{"compound": "Tl2ZrBr4Cl2", "space_group": "C2/m, monoclinic", "method": "ML-r²SCAN+rVV10", "me* [m0]": 1.61}
{"compound": "Sc2NiSi3", "space_group": "Pmmn", "method": "ML-r2SCAN", "plasma frequency [eV]": 3.18}
{"compound": "AsIn4Se3", "space_group": "I4/mmm, tetragonal", "method": "ML-r²SCAN+rVV10", "modulus of rigidity [GPa]": 29.1}
{"compound": "DyOF", "space_group": "R-3m", "system": "F vacancy", "method": "ML-HSE06", "remark": "further charges may be stable; 4f levels left out", "(+/0) CTL above the VBM [eV]": 5.25}